Surrogate-model predictions for known or invented materials (not calculations):

## GeIr2Te (space group Pmc2_1)
ML-r²SCAN+rVV10 results
shear modulus: 61 GPa

## BaCu2O2(100)/cubic C(100), coincidence cell 4
ML-r²SCAN+rVV10 with HSE06 band edges results
barrier height for holes going from the film to the substrate: 0.5 eV